Values estimated by a neural network for materials that may not exist (not first-principles results)

We ran ML-r²SCAN+rVV10 with HSE06 band edges on 1L-Bi2Te3 supported on Sn(101) (remark: this method failed a lab check) and found that its electron Schottky barrier is -0.7 eV.
When I6SnTl4 (Pbam, No. 55) is calculated with ML-r²SCAN+rVV10, the CBM effective mass is 0.4 m_0.